Approximate values: calculated results with some random noise added.

What does approximate r2SCAN with HSE06 band edges give for the electron injection barrier of the ScPt/3C-SiC(100) metal-semiconductor junction (remark: this method failed its lab check)? 0.46 eV.
For a system consisting of the complex formed by the oxygen vacancy and germanium at the yttrium position (VO–GeY) in C-type Y₂O₃, the approximate HSE06 metastable transition level ε(3+/2+) measured from the VBM is about 2.71 eV.
Modelling substitutional B on the Si site at the GaP/Si(001) interface (2D concentration of 1.69×10¹⁴ atoms per cm²) with approximate r2SCAN, one finds that the solute segregation energy ΔE_seg referenced to a bulk-like site in Si is -0.22 eV.
As for the MnSi/Si(100) metal-semiconductor junction, with Te segregation (remark: this method failed its lab check), the electron injection barrier with approximate r2SCAN with HSE06 band edges comes out at 0.29 eV.
In the approximate r2SCAN (VASP, relaxed) description of substitutional As on Si site 1 (1 Ge and 3 Si neighbors) in layer 5 of the a-Ti₀.₅₀(Si,Ge)0.50/Si₀.₅Ge₀.₅ interface (sample 4), the bulk-to-site segregation energy is -0.3 eV.
For a system consisting of the complex formed by niobium at the hafnium position and barium at the hafnium position (NbHf–BaHf) in monoclinic HfO₂ (remark: the host may rearrange around Ba_Hf–Nb_Hf(+1); the host may rearrange around Ba_Hf(0)), the approximate HSE06 Eb (positive = bound) for (Ba_{Hf}-Nb_{Hf})[+] formed from Ba_{Hf}[0] + Nb_{Hf}[+] is 0.51 eV.
For O as an interstitial at the interface of GaP on Si(001) (1.69×10¹⁴ per cm²), we find the approximate HSE06 transfer energy from bulk Si to bulk GaP to be about 1.29 eV.
